Estimated by a model fitted to DFT

[ML-predicted r²SCAN+rVV10] PtAl(111)/Nb(110) junction: work per unit area to separate the interface into two free surfaces = 4.16 J/m^2
[ML-predicted r²SCAN+rVV10] TaN(101̄1) (P6̄2m)/Ag₂ZnSnS₄(001) junction (remark: this method failed a lab check: work of separation): work per unit area to separate the interface into two free surfaces = 1.22 J/m^2
[ML-predicted r²SCAN+rVV10] CrB(111)/K₂PtCl₆(110) junction (remark: this method failed a lab check: work of separation): work per unit area to separate the interface into two free surfaces = 0.62 J/m^2
[ML-predicted r²SCAN+rVV10] TiGa₃(001)/CoPt(100) junction: work per unit area to separate the interface into two free surfaces = 4.27 J/m^2
[ML-predicted r²SCAN+rVV10] Au(100)/InP(100) junction (remark: this method failed a lab check: work of separation): work per unit area to separate the interface into two free surfaces = 2.11 J/m^2
[ML-predicted r²SCAN+rVV10] Au(100)/Fe(111) junction: work per unit area to separate the interface into two free surfaces = 3.34 J/m^2
[ML-predicted r²SCAN+rVV10] MoSi₂(101)/Pd₇Se₄(010) junction: work per unit area to separate the interface into two free surfaces = 2.78 J/m^2
[ML-predicted r²SCAN+rVV10] β-W(111)/PtSn₂(111) junction: work per unit area to separate the interface into two free surfaces = 3.16 J/m^2
[ML-predicted r²SCAN+rVV10] Pm-3m TbHg(111) on Pm-3m LaB6(111): work per unit area to separate the interface into two free surfaces = 2.16 J/m^2
[ML-predicted r²SCAN+rVV10] BaSnO₃(100)/RuTe₂(100) junction: work per unit area to separate the interface into two free surfaces = 0.51 J/m^2
[ML-predicted r²SCAN+rVV10] Ti₂GaC(0001)/KrF₂(101) junction (remark: this method failed a lab check: work of separation): work per unit area to separate the interface into two free surfaces = 9.6 J/m^2
[ML-predicted r²SCAN+rVV10] CoSn₂(100)/Ti₃SiC₂(0001) junction: work per unit area to separate the interface into two free surfaces = 3.13 J/m^2